Surrogate-model predictions

Formula & Method & Remark & Result \\
\hline
Re(0001)–Si-ended Mo$_{3}$Si(110) (A15 structure) interface & estimated r²SCAN+rVV10 & this method has passed no lab check, and failed one on pairs that react & interfacial cleavage energy 4.82 J m⁻² \\
Pm-3m FeNi3(111) on Fd-3m ScNi2(111) & estimated r²SCAN+rVV10 & - & work of separation (WoS) 4.7 J m⁻² \\
film of Cu$_{2}$WS$_{4}$(001) on NaCl(100) & estimated r²SCAN+rVV10 & - & work of separation (WoS) 0.23 J m⁻² \\
Cu$_{3}$Au(111)–HfC(001) (rock salt structure) interface & estimated r²SCAN+rVV10 & this method has passed no lab check, and failed one on pairs that react & interfacial cleavage energy 2.34 J m⁻² \\
film of Pt$_{3}$Ge(112) on PtGe(001) & estimated r²SCAN+rVV10 & - & work of separation (WoS) 2.81 J m⁻² \\
film of HfW$_{2}$(111) on Rh(111) & estimated r²SCAN+rVV10 & - & work of separation (WoS) 6.16 J m⁻² \\
film of PrB$_{6}$(111) on YAg(111) & estimated r²SCAN+rVV10 & - & work of separation (WoS) 2.1 J m⁻² \\
Fd-3m HfMo2(110) on P-6m2 MoP(10-11) & estimated r²SCAN+rVV10 & - & work of separation (WoS) 4.66 J m⁻² \\
film of tetragonal YSi$_{2}$(001) on InGaP$_{2}$(100) [zincblende (110)] & estimated r²SCAN+rVV10 & this method failed a lab check: work of separation & work of separation (WoS) 1.02 J m⁻² \\
film of ThRh$_{3}$(111) on Sr$_{2}$Nb$_{5}$O$_{9}$(001) & estimated r²SCAN+rVV10 & - & work of separation (WoS) 1.88 J m⁻² \\
film of Sn(110) on As$_{2}$Se$_{3}$(010) & estimated r²SCAN+rVV10 & this method failed a lab check: work of separation & work of separation (WoS) 0.41 J m⁻² \\
Fm-3m Cu(100) on Fm-3m Pt(111) & estimated r²SCAN+rVV10 & - & work of separation (WoS) 4.3 J m⁻² \\
film of NbBO$_{4}$(100) on ZnCN$_{2}$(110) & estimated r²SCAN+rVV10 & - & work of separation (WoS) 0.69 J m⁻² \\
Fd-3m HfW2(111) on P-62m TaN(11-20) & estimated r²SCAN+rVV10 & - & work of separation (WoS) 4.58 J m⁻² \\
film of Tc(0001) on Sc$_{2}$C(0001) & estimated r²SCAN+rVV10 & - & work of separation (WoS) 3.88 J m⁻² \\
film of LaScO$_{3}$(100) on CoAsS(010) & estimated r²SCAN+rVV10 & - & work of separation (WoS) 1.08 J m⁻² \\